ML estimates for possibly hypothetical materials

La9ScIn2 in P4/mmm
functional: ML-r²SCAN
ħω_p,min: 2.26 eV

Ba8CuSi16 in Pm
functional: ML-r²SCAN
ħω_p,min: 0.57 eV

BaSrWF2 in I4mm
functional: ML-r²SCAN+rVV10
ħω_p,min: 0.18 eV

Zr2Nb2Pd in I4/mmm
functional: ML-r²SCAN
ħω_p,min: 3.72 eV